Calculated results with some random noise added

{"compound": "o-hafnium oxide", "space_group": "Pca21", "system": "vacancy–H defect pair (V_Hf–H_i)", "method": "approximate HSE06", "remark": "the host may rearrange around v_Hf–H_i(+2); a lower state of v_Hf–H_i(+2) may be missing; v_Hf(0) can rearrange into a lower defect; the host may rearrange around v_Hf(0); v_Hf can rearrange into a lower defect", "complex binding energy (positive means attraction) for (V_Hf–H_i)[2+] from V_Hf[0] + H_i[+] + h⁺ [eV]": 1.47}